These calculated values have been blurred a little, so none is exact

With approximate r2SCAN, we obtain for interstitial Al diffusion in TiO2 in I41/amd (anatase, charge +3) an activation energy for migration (in all three dimensions) of 0.51 eV.